# A fitted model's guesses for known or invented materials (not first-principles results)

copper containing dissolved phosphorus at 550 kelvin was studied in ML-DFT (r2SCAN), where its free energy change per solute atom on segregation from the bulk to grain boundaries equals -0.9 eV.

copper containing dissolved antimony at 450 kelvin was studied in ML-DFT (r2SCAN), where its free energy change per solute atom on segregation from the bulk to grain boundaries equals -0.7 eV.

Within ML-DFT (r2SCAN), silver containing dissolved selenium at 450 kelvin is found to have a free energy change per solute atom on segregation from the bulk to grain boundaries of -0.3 eV.

Within ML-DFT (r2SCAN), aluminum containing dissolved boron at 450 kelvin is found to have a free energy change per solute atom on segregation from the bulk to grain boundaries of -0.9 eV.

aluminum containing dissolved zinc at 700 kelvin was studied in ML-DFT (r2SCAN), where its free energy change per solute atom on segregation from the bulk to grain boundaries equals -0.2 eV.

Within ML-DFT (r2SCAN), Pb in Ru at 750 K is found to have a free energy change per solute atom on segregation from the bulk to grain boundaries of -1.0 eV.

copper containing dissolved gold at 800 kelvin was studied in ML-DFT (r2SCAN), where its free energy change per solute atom on segregation from the bulk to grain boundaries equals -0.3 eV.

copper containing dissolved lithium at 450 kelvin was studied in ML-DFT (r2SCAN), where its free energy change per solute atom on segregation from the bulk to grain boundaries equals -0.3 eV.

Within ML-DFT (r2SCAN), Hg in Ag at 550 K is found to have a free energy change per solute atom on segregation from the bulk to grain boundaries of -0.1 eV.

Within ML-DFT (r2SCAN), copper containing dissolved thallium at 850 kelvin is found to have a free energy change per solute atom on segregation from the bulk to grain boundaries of -0.7 eV.

Within ML-DFT (r2SCAN), silver containing dissolved manganese at 600 kelvin is found to have a free energy change per solute atom on segregation from the bulk to grain boundaries of 0.0 eV.

aluminum containing dissolved arsenic at 550 kelvin was studied in ML-DFT (r2SCAN), where its free energy change per solute atom on segregation from the bulk to grain boundaries equals -0.5 eV.